Approximate values from a learned model for known or invented materials (not calculations):

Formula & Symmetry & System & Method & Result \\
\hline
MnCrZrO7 & #147 & - & ML-r2SCAN+U & energy of formation -2.3 eV per atom \\
TiNi4Al3 & P4/mmm & (110) surface & ML-r2SCAN & work function 4.6 eV \\